Estimates for ideal, clean interfaces

| crystal | method | remark | work of separation [J m⁻²] |
|---|---|---|---|
| Cmcm ZrGe2(021) on I4/mmm KrF2(112) | ML-estimated r2SCAN+rVV10 | this method failed a lab check: work of separation | 2.8 |
| Nb$_{6}$C$_{5}$(021) [C2/m] on Nb$_{2}$AlC(0001) [P6$_{3}$/mmc] | ML-estimated r2SCAN+rVV10 | - | 3.8 |
| Fdd2 Y3Ge5(011) on Fm-3m RbH(110) | ML-estimated r2SCAN+rVV10 | this method failed a lab check: work of separation | 0.9 |
| Fm-3m Ir(111) on Fm-3m LuN(100) | ML-estimated r2SCAN+rVV10 | this method failed a lab check: work of separation | 2.4 |
| Cmcm Nb2B3(010) on C2/c YNbO4(22-1) | ML-estimated r2SCAN+rVV10 | this method failed a lab check: work of separation | 2 |
| NbPd$_{3}$(001) [I4/mmm] on FeSi(100) [P2$_{1}$3] | ML-estimated r2SCAN+rVV10 | this method failed a lab check: work of separation | 4.6 |
| Pd(001) on TiSi(001) (FeB structure) | ML-estimated r2SCAN+rVV10 | this method has passed no lab check, and failed one on pairs that react | 4.2 |
| FeCo(110) [Pm$\bar{3}$m] on IrSi(101) [Pnma] | ML-estimated r2SCAN+rVV10 | - | 4.1 |
| LaZn(110) [Pm$\bar{3}$m] on PtSn(10$\bar{1}$1) [P6$_{3}$/mmc] | ML-estimated r2SCAN+rVV10 | - | 2.9 |
| TaSb$_{2}$(10$\bar{1}$) [C2/m] on Sc$_{2}$O$_{2}$S(0001) [P6$_{3}$/mmc] | ML-estimated r2SCAN+rVV10 | this method failed a lab check: work of separation | 0.2 |
| Fddd TiSi2(010) on Pnma SnSe(100) | ML-estimated r2SCAN+rVV10 | this method failed a lab check: work of separation | 0.8 |
| ScPt(110) [Pm$\bar{3}$m] on Zr$_{2}$Si(211) [I4/mcm] | ML-estimated r2SCAN+rVV10 | - | 2.9 |
| TaP(103) [I4$_{1}$md] on In$_{2}$O$_{3}$(110) [Ia$\bar{3}$] | ML-estimated r2SCAN+rVV10 | this method failed a lab check: work of separation | 1.6 |
| P42/mnm IrO2(110) on P-31c Ti6O(0001) | ML-estimated r2SCAN+rVV10 | - | 6.6 |
| BaHI(001) [P4/nmm] on SiO$_{2}$(10$\bar{1}$1) [P3$_{2}$21] | ML-estimated r2SCAN+rVV10 | - | 0.5 |
| LiPb(11$\bar{2}$0) [R$\bar{3}$m] on Pd$_{4}$S(100) [P$\bar{4}$2$_{1}$c] | ML-estimated r2SCAN+rVV10 | - | 2.4 |
| VN(100) [Fm$\bar{3}$m] on Na$_{2}$PtO$_{2}$(001) [Immm] | ML-estimated r2SCAN+rVV10 | this method failed a lab check: work of separation | 0.7 |
| Nb(100) [Im$\bar{3}$m] on RuGe(100) [P2$_{1}$3] | ML-estimated r2SCAN+rVV10 | this method failed a lab check: work of separation | 4.5 |
| TaSi$_{2}$(0001) [P6$_{4}$22] on Ba$_{2}$Nb$_{5}$O$_{9}$(001) [P4/mmm] | ML-estimated r2SCAN+rVV10 | - | 1.9 |
| P63/mmc Er(0001) on Pm-3m TmTl(100) | ML-estimated r2SCAN+rVV10 | - | 2.6 |
| Cd(0001) on Li2O(111) (antifluorite structure) | ML-estimated r2SCAN+rVV10 | this method failed a lab check: a work of adhesion's change between two substrates | 0.5 |
| β-YF3-structured YF$_{3}$(111)–Pt(001) interface | ML-estimated r2SCAN+rVV10 | this method failed a lab check: a work of adhesion's change between two substrates | 0.6 |
| NiFe$_{2}$O$_{4}$(100) [Imma] [spinel (110)] on CdSnP$_{2}$(110) [I$\bar{4}$2d] | ML-estimated r2SCAN+rVV10 | - | 1.4 |
| Pm-3m YAg(110) on P213 PdGa(100) | ML-estimated r2SCAN+rVV10 | - | 2.6 |